ML estimates for known or invented materials

CsTl$_3$Br$_4$ (Pm$\bar{3}$m) / ML-r²SCAN+rVV10 / average electron effective mass: 0.35 m_e
Gd5PRuO12 (P42/m) / ML-r2SCAN / average electron effective mass: 5.9 m_e
K$_2$Si$_2$SnS$_6$ (C2/m) / ML-r²SCAN+rVV10 / average electron effective mass: 0.90 m_e
LiCdInF$_6$ (P4$_2$nm) / ML-r2SCAN / average electron effective mass: 0.55 m_e